1. Ru-Ag-In compound RuAgIn$_{6}$ [C2/m, No. 12]: ML-r2SCAN+rVV10 atomisation energy per atom 3.24 eV/atom
2. Al-Ni-Ag compound Al$_{5}$NiAg$_{6}$ [Immm, No. 71]: ML-r²SCAN atomisation energy per atom 3.34 eV/atom
3. Al$_{2}$Fe$_{3}$CO$_{2}$ [P-3m1, No. 164]: ML-r²SCAN atomisation energy per atom 5.27 eV/atom
4. strontium ruthenium oxide Sr$_{2}$Ru$_{2}$O$_{7}$ [Ima2, No. 46]: ML-r²SCAN atomisation energy per atom 5.25 eV/atom
5. C2H5K2NO5S2 [P21/c]: ML-r2SCAN+rVV10 atomisation energy per atom 4.19 eV/atom
6. ZrTi2O6 [I41/amd]: ML-r²SCAN atomisation energy per atom 7.01 eV/atom
7. calcium titanium arsenide Ca$_{4}$TiAs$_{4}$ [P-43n, No. 218]: ML-r2SCAN+rVV10 atomisation energy per atom 4.20 eV/atom
8. AgZnInO3 [C2221]: ML-r2SCAN+rVV10 atomisation energy per atom 3.94 eV/atom
9. Ce-Sc compound CeSc$_{3}$ [R-3m, No. 166]: ML-r²SCAN atomisation energy per atom 3.97 eV/atom
10. SrRuPdAs2 [C2/m]: ML-r²SCAN atomisation energy per atom 4.29 eV/atom
11. SnMg$_{3}$KGeSb$_{5}$ [Ama2, No. 40]: ML-r²SCAN atomisation energy per atom 2.66 eV/atom
12. Eu$_{4}$Rb$_{4}$AsP$_{3}$Se$_{16}$ [C2/m, No. 12]: ML-r²SCAN atomisation energy per atom 3.51 eV/atom
13. Nb-Bi compound NbBi [P-6m2, No. 187]: ML-r²SCAN atomisation energy per atom 4.25 eV/atom
14. CoSb$_{3}$C$_{8}$P$_{8}$H$_{20}$F$_{24}$ [P1, No. 1]: ML-r2SCAN+rVV10 atomisation energy per atom 3.98 eV/atom
15. tungsten germanide W$_{2}$Ge [Pmma, No. 51]: ML-r²SCAN atomisation energy per atom 6.55 eV/atom
16. lithium indium zirconium bromide LiInZrBr$_{6}$ [P-31c, No. 163]: ML-r2SCAN+rVV10 atomisation energy per atom 3.55 eV/atom